Estimated by a model fitted to DFT

formula; symmetry; system; method; remark; result
corundum (alumina); -; Zn-Li pair (Zn_Al–Li_i); ML-estimated HSE06; shallow levels aren't counted; transition level above valence band (+2/+1) 0.22 eV
anatase TiO2; I41/amd; Ca on Ti's site next to Nb on Ti's site; estimated HSE06; shallow levels aren't counted; transition level above valence band (+2/+1) 0.69 eV
cubic BAs; F-43m; As on B's site next to interstitial Co; ML-predicted HSE06; shallow levels aren't counted; transition level above valence band (+3/+2) 0.08 eV
bixbyite In2O3; Ia-3; C on In's site next to interstitial vanadium (V, which isn't a vacancy); estimated HSE06; shallow levels aren't counted; transition level above valence band (+2/+1) 2.24 eV
rutile tin dioxide; P4_2/mnm, #136; Lu-Mo pair (LuSn–MoSn); estimated HSE06; shallow levels aren't counted; transition level above valence band (+1/0) 2.53 eV
IGZO (InGaZnO4); P2/m, #10; Mg-N pair (Mg_In–N_i), ordered alloy structure; ML-predicted HSE06; shallow levels aren't counted; transition level above valence band (+2/+1) 0.59 eV
ordered Hf0.5Zr0.5O2; Pc, #7; Na-Si pair (NaHf–SiHf), ordered alloy structure; ML-predicted HSE06; shallow levels aren't counted; transition level above valence band (+1/0) 0.8 eV
zinc-blende SiGe; F-43m; Sn on Ge's site next to interstitial Cr, an ordered alloy; surrogate HSE06; shallow levels aren't counted; transition level above valence band (+2/+1) 0.11 eV
wurtzite aluminum nitride; P6_3mc, #186; Se-Sn pair (SeN–SnAl); surrogate HSE06; shallow levels aren't counted; transition level above valence band (0/-1) 5.35 eV
α-quartz silica; P3_221, #154; Ca-K pair (Ca_Si–K_i); ML-estimated HSE06; shallow levels aren't counted; transition level above valence band (+1/0) 1.93 eV
monoclinic gallium oxide; -; Mo-H pair (Mo_Ga–H_i); ML-predicted HSE06; shallow levels aren't counted; transition level above valence band (+2/+1) 2.72 eV
m-zirconia; -; N-Cr pair (N_O–Cr_i); ML-predicted HSE06; shallow levels aren't counted; transition level above valence band (0/-1) 4.23 eV
diamond-cubic germanium; -; F-Re pair (FGe–ReGe); ML-estimated HSE06; shallow levels aren't counted; transition level above valence band (+1/0) 0.33 eV
wurtzite gallium nitride; P6_3mc, #186; In-Fe pair (In_Ga–Fe_i); estimated HSE06; shallow levels aren't counted; transition level above valence band (+3/+2) 0.13 eV
monoclinic hafnium oxide; -; C-Si pair (CHf–SiO); surrogate HSE06; shallow levels aren't counted; transition level above valence band (+2/0) 3.27 eV
silicon-I; -; Pd-Pd pair (PdSi–PdSi); ML-predicted HSE06; shallow levels aren't counted; transition level above valence band (-1/-2) 1.06 eV
rutile germanium dioxide; -; Fe-Mg pair (FeGe–MgGe); surrogate HSE06; shallow levels aren't counted; transition level above valence band (-2/-3) 2.55 eV
cubic ceria; -; Al-Cr pair (Al_Ce–Cr_i); ML-estimated HSE06; shallow levels aren't counted; transition level above valence band (0/-1) 3.28 eV
zircon (ZrSiO4); -; F-Sn pair (FO–SnSi); ML-HSE06; shallow levels aren't counted; transition level above valence band (+1/-1) 4.62 eV
beta-Si3N4; P63/m; Al on Si's site next to Al on Si's site; ML-HSE06; shallow levels aren't counted; transition level above valence band (-1/-2) 1.58 eV
C-type scandium oxide; -; Zr-Cr pair (Zr_Sc–Cr_i); ML-HSE06; shallow levels aren't counted; transition level above valence band (0/-1) 4.97 eV
4H-silicon carbide; P6_3mc, #186; Mg-Cr pair (Mg_Si–Cr_i); ML-HSE06; shallow levels aren't counted; transition level above valence band (0/-1) 2.06 eV
HfSiO4; I41/amd; S on O's site next to Zr on Hf's site; ML-predicted HSE06; shallow levels aren't counted; transition level above valence band (0/-1) 5.89 eV
C; Fd-3m; O on C's site next to interstitial N; ML-estimated HSE06; shallow levels aren't counted; transition level above valence band (0/-1) 3.89 eV
hexagonal boron nitride; -; B-on-N antisite complexed with interstitial vanadium; ML-predicted HSE06; shallow levels aren't counted; transition level above valence band (+2/+1) 0.66 eV
hexagonal lanthanum oxide; P-3m1, #164; N-Co pair (N_O–Co_i); surrogate HSE06; shallow levels aren't counted; transition level above valence band (+2/+1) 2.23 eV
sinoite (disilicon dinitride oxide); -; Cl-Y pair (ClO–YSi); ML-HSE06; shallow levels aren't counted; transition level above valence band (+1/0) 0.83 eV